Machine-learning estimates, not calculations

bcc Mo(110)/orthorhombic Ir2Si(100) interface; estimated r²SCAN+rVV10; work of separation 5.28 J/m²
CsCl-type TmTl(111)/trigonal CaMg2N2(0001) interface; estimated r²SCAN+rVV10 (remark: this method failed a lab check: work of separation); work of separation 1.29 J/m²
fcc Cu(111)/rhombohedral La2GeI2(0001) interface; estimated r²SCAN+rVV10 (remark: this method failed a lab check: work of separation); work of separation 0.51 J/m²
Zn(0001) coating on C49-type HfSi2(111); estimated r²SCAN+rVV10 (remark: this method has passed no lab check, and failed one on pairs that react); work of separation 1.55 J/m²
Pb(001) coating on HfO2(210) (polar orthorhombic hafnia type); estimated r²SCAN+rVV10 (remark: this method failed a lab check: a work of adhesion's change between two substrates); work of separation 0.63 J/m²
orthorhombic CoB(001)/cubic ErSb(100) interface; estimated r²SCAN+rVV10; work of separation 2.35 J/m²
P4/nmm BaZrN2(001) on Fd-3m Ge(100); estimated r²SCAN+rVV10; work of separation 1.79 J/m²
Pb(001) on ZrO2(111) (baddeleyite structure); estimated r²SCAN+rVV10 (remark: this method failed a lab check: a work of adhesion's change between two substrates); work of separation 0.42 J/m²
fcc Cu(111)/orthorhombic Ta3S2(010) interface; estimated r²SCAN+rVV10; work of separation 1.05 J/m²
L12 NbRh3(110)/orthorhombic Ca3AsN(100) interface; estimated r²SCAN+rVV10 (remark: this method failed a lab check: work of separation); work of separation 2.39 J/m²
R-3m PdCoO2(0001) on I4/mmm Gd2BiO2(101); estimated r²SCAN+rVV10; work of separation 3.82 J/m²
orthorhombic Cu3Sn(100)/orthorhombic CaAg(111) interface; estimated r²SCAN+rVV10; work of separation 1.81 J/m²
cubic TiRu(100)/trigonal HfTe2(0001) interface; estimated r²SCAN+rVV10; work of separation 1.67 J/m²
C15 NdMg2(111)/orthorhombic CuTe(001) interface; estimated r²SCAN+rVV10; work of separation 1.7 J/m²
cubic V3Sb(111)/tetragonal TaO2(110) interface; estimated r²SCAN+rVV10; work of separation 2.9 J/m²
tetragonal TaO2(100)/CrB-type TaB(001) interface; estimated r²SCAN+rVV10; work of separation 2.42 J/m²